| formula | space group | case | method | remark | result |
|---|---|---|---|---|---|
| Ag₂SrMgBr₆ | No. 148 | - | ML-r2SCAN+rVV10 | - | conduction-band effective mass 0.33 m_e |
| AuCuO₃F·3H₂O | No. 2 | (10-4) slab, from the bulk band edges | ML-HSE06 hybrid DFT | - | E_vac − E_VBM 7.41 eV |
| C₆H₇BrO₃ | No. 19 | - | ML-HSE06 hybrid DFT | - | predicted E_g 4.92 eV |
| NaY3As4 | P63/mmc | - | ML-r2SCAN, from the Fermi surface | - | mean plasma energy ħω_p 2.81 eV |
| crystalline Ca₃Ni–a-ZrO₂ interface, with 4.5 O/nm² at the interface | - | - | ML-r2SCAN meta-GGA | a learned potential made the glass; this method failed a lab check | effective work function 3.48 eV |
| RbAgThTe₃ | No. 63 | (100) slab | an ML model of the study of adsorption in HSE06+D4 (starting from r2SCAN+rVV10's structures) | - | adsorption energy ΔE_O calculated with HSE06+D4 0.53 eV |
| Sc₄PdZn₂In | No. 166 | - | ML-r2SCAN meta-GGA | - | ω_p 3.67 eV |
| monolayer WSSe (Se side down) on Pd(100) | - | - | ML-r2SCAN+rVV10 with HSE06 band edges | this method failed a lab check | n-type barrier height 1.25 eV |
| MgSeO₃ | No. 12 | 300 K | ML-r2SCAN+rVV10 | - | isotopically pure κ_ph 7.5 W m-1 K-1 |
| amorphous Si44Ru40Ti16 oxide | - | - | ML-r2SCAN meta-GGA | a learned potential made the glass | predicted bandgap energy with band tails included 2.54 eV |
| Sr in Ni at 400 K | - | - | ML-r2SCAN meta-GGA | - | grain boundary segregation free energy -2.20 eV |
| B7AsO12 | P31 | - | ML-r2SCAN meta-GGA | - | conduction-band effective mass 4.6 m_e |
| Cr2Sr | R-3m | - | ML-r2SCAN meta-GGA | - | intrinsic resistivity at 300 K 54 μΩ·cm |
| film of CaF₂(111) on SnF₃(100) | - | - | ML-r2SCAN+rVV10 with HSE06 band edges | - | ΔE_v (CaF₂ relative to SnF₃) -2.41 eV |
| Mg₆Cu₂Zn | No. 71 | - | ML-r2SCAN meta-GGA | - | predicted E_g 0.00 eV |
| Na₂SrCuNb₂O₈ | No. 15 | - | ML-r2SCAN meta-GGA | - | hole effective mass 5.3 m_e |